compound, symmetry, case, functional, result
Ca2PdSi, #160, (0001) slab, an ML model of the study of adsorption in HSE06+D4 (starting from r2SCAN's structures), adsorption energy of sulfur from HSE06 with the D4 dispersion correction -2.8 eV
Nb3B2, #127, (2 0 1) slab, ML-r²SCAN, r²SCAN ΔE_ads(F) -2.1 eV